Neural-network predictions (not first-principles results)

ML-r²SCAN run on LuScO4 [P21/c, no. 14] finished: hole Frohlich coupling = 4.0